Estimates for ideal, clean interfaces

[ML-predicted r²SCAN+rVV10] CsCl-type ThTe (110) on top of cubic YB₁₂ (110): W_sep = 3.36 J m⁻²
[ML-predicted r²SCAN+rVV10] Pm-3n Cr3Si(111) on Cmc21 Al4CO4(010) (remark: this method failed a lab check: work of separation): W_sep = 1.66 J m⁻²
[ML-predicted r²SCAN+rVV10] rhombohedral KHoS₂ (0001) on top of cubic Rb₂PtCl₆ (111): W_sep = 0.39 J m⁻²
[ML-predicted r²SCAN+rVV10] bcc V (100) on top of cubic MgAg (100): W_sep = 2.55 J m⁻²
[ML-predicted r²SCAN+rVV10] Cmcm YSi(010) on P63/mmc Pt2B(0001): W_sep = 3.23 J m⁻²
[ML-predicted r²SCAN+rVV10] cubic NiAl (110) on top of anti-ThCr2Si2-type Gd₂BiO₂ (001): W_sep = 2.18 J m⁻²
[ML-predicted r²SCAN+rVV10] tetragonal Hf₂Ge (211) on top of tetragonal V₅Si₃ (100): W_sep = 3.98 J m⁻²
[ML-predicted r²SCAN+rVV10] cubic ZrN (100) on top of cubic FeSi (100) (remark: this method failed a lab check: work of separation): W_sep = 3.82 J m⁻²
[ML-predicted r²SCAN+rVV10] cubic Si (111) on top of cubic PbSe (111): W_sep = 0.89 J m⁻²
[ML-predicted r²SCAN+rVV10] F-43m ZnSe(110) on P-3m1 Ba5Ta4O15(0001): W_sep = 0.34 J m⁻²
[ML-predicted r²SCAN+rVV10] tetragonal ThOTe (001) on top of kesterite Cu₂ZnGeTe₄ (001): W_sep = 0.45 J m⁻²
[ML-predicted r²SCAN+rVV10] β-Mg₂V₂O₇ (010) on top of hexagonal KSnAs (101̄0): W_sep = 0.65 J m⁻²
[ML-predicted r²SCAN+rVV10] P63/mmc Co(0001) on Pnma Pt3Ge2(001): W_sep = 2.66 J m⁻²
[ML-predicted r²SCAN+rVV10] orthorhombic YGe₃ (001) on top of orthorhombic K₂PtS₂ (011) (remark: this method failed a lab check: work of separation): W_sep = 0.52 J m⁻²
[ML-predicted r²SCAN+rVV10] Cmc21 MoP2(111) on Cmcm HfTe5(010): W_sep = 0.52 J m⁻²
[ML-predicted r²SCAN+rVV10] hexagonal HfB₂ (101̄1) on top of hexagonal SrCuAs (101̄0) (remark: this method failed a lab check: work of separation): W_sep = 1.57 J m⁻²
[ML-predicted r²SCAN+rVV10] fcc Cu (100) on top of orthorhombic CrSBr (001) (remark: this method failed a lab check: work of separation): W_sep = 0.36 J m⁻²
[ML-predicted r²SCAN+rVV10] Fm-3m La(111) on P63/mmc TaS2(0001): W_sep = 2.64 J m⁻²
[ML-predicted r²SCAN+rVV10] cubic NdB₆ (111) on top of tetragonal Pd₄S (100): W_sep = 3.14 J m⁻²
[ML-predicted r²SCAN+rVV10] P213 PdGa(110) on Pnnm InS(100) (remark: this method failed a lab check: work of separation): W_sep = 1.01 J m⁻²
[ML-predicted r²SCAN+rVV10] cubic YPd₃ (100) on top of tetragonal BaTiO₃ (100) (remark: this method failed a lab check: work of separation): W_sep = 2.99 J m⁻²
[ML-predicted r²SCAN+rVV10] Cmcm AgCuS(100) on P63/mmc SrAgP(10-10): W_sep = 0.91 J m⁻²
[ML-predicted r²SCAN+rVV10] cubic HfN (100) on top of rhombohedral Y₂C (0001): W_sep = 1.82 J m⁻²
[ML-predicted r²SCAN+rVV10] La(001) on Sr2TiO4(001) (K2NiF4 structure) (remark: this method failed a lab check: a work of adhesion's change between two substrates): W_sep = 1.17 J m⁻²
[ML-predicted r²SCAN+rVV10] rock-salt TbAs (100) on top of defect chalcopyrite ZnAl₂Te₄ (100) (remark: this method failed a lab check: work of separation): W_sep = 0.33 J m⁻²
[ML-predicted r²SCAN+rVV10] NaCl-type ThGe (100) on top of α-ThSiO₄ (110) (remark: this method failed a lab check: work of separation): W_sep = 1.18 J m⁻²
[ML-predicted r²SCAN+rVV10] rhombohedral RbErS₂ (101̄4) on top of rhombohedral KLuS₂ (101̄4): W_sep = 1.1 J m⁻²
[ML-predicted r²SCAN+rVV10] rhombohedral IrF₃ (0001) on top of rhombohedral MgB₉N (0001): W_sep = 3.78 J m⁻²
[ML-predicted r²SCAN+rVV10] hexagonal LaCu₂ (101̄1) on top of hexagonal BN (0001) (remark: this method failed a lab check: work of separation): W_sep = 0.39 J m⁻²
[ML-predicted r²SCAN+rVV10] orthorhombic BaAu₂P₄ (001) on top of tetragonal SrAu₂O₄ (112): W_sep = 2.22 J m⁻²
[ML-predicted r²SCAN+rVV10] bcc V (110) on top of orthorhombic CaMnO₃ (010) (remark: this method failed a lab check: work of separation): W_sep = 4.81 J m⁻²
[ML-predicted r²SCAN+rVV10] trigonal Sc₂C (0001) on top of 413 MAX phase AlTi₄N₃ (0001): W_sep = 3.15 J m⁻²